amorphous Fe24B30Co36Cr10 by ML-r²SCAN (remark: a learned potential made the glass) => per-atom formation energy 0.0 eV atom⁻¹
In7GaAl24P32 in P-43m, Nd on Al's site by ML-r2SCAN+rVV10 with HSE06 band edges (remark: further charges may be stable; 4f levels left out) => transition level ε(0/+) measured from the VBM 0.1 eV
LaCu₂/AlN(101̄0) metal-semiconductor junction by ML-r2SCAN with HSE06 band edges (remark: this method failed a lab check) => barrier height ΦBn 2.8 eV
Tc₂Au₃Cu₃Se₈ in R3m by ML-HSE06 => enthalpy of formation -0.3 eV atom⁻¹
ordered GaSb₀.₁₂₅As₀.₈₇₅ in F4̄3m by ML-HSE06 => electronic dielectric constant 11
Sc₃₀.₈Ga₉.₂O₆₀ glass by ML-r2SCAN+rVV10 (remark: a learned potential made the glass) => per-atom formation energy -3.4 eV atom⁻¹
Pm-3m SrTl(110) on P-3m1 Ta2C(10-10) by ML-r2SCAN+rVV10 (remark: this method failed a lab check) => work per unit area to separate the interface into two free surfaces 2.5 J/m2
Au₃Rh₂Sn₂Ca₃O₂₀ in C2/c by ML-r²SCAN => enthalpy of formation -1.2 eV atom⁻¹
Al2SiSe in I-42d by ML-HSE06+D3 => predicted energy gap 1.8 eV
Mg3Ga on amorphous Al2O3 by ML-r²SCAN (remark: a learned potential made the glass) => unrelaxed work of separation 1.6 J/m2
antimony-tellurium-selenium glass (29 at.% Sb, 21 at.% Te and 50 at.% Se) by ML-r2SCAN+rVV10 (remark: a learned potential made the glass) => elastic modulus (E) 19 GPa
CuPd(110) on TiB(101) (FeB structure) by ML-r2SCAN+rVV10 (remark: this method failed a lab check) => reversible work per unit area to separate the interface into two free surfaces 3.9 J/m2
Mn in Fm-3m, dilute Ag solute by ML-r²SCAN => enthalpy of solution from the pure element 0.6 eV
Hf₃Sc in Cmcm by ML-r²SCAN (remark: without LO-TO splitting) => highest Γ-point phonon frequency 191 cm⁻¹
BiBa₄SbO in I4mm by ML-r2SCAN+rVV10 => enthalpy of formation -1.8 eV atom⁻¹
PtGe in P2₁3 by ML-r²SCAN => enthalpy of formation -0.3 eV atom⁻¹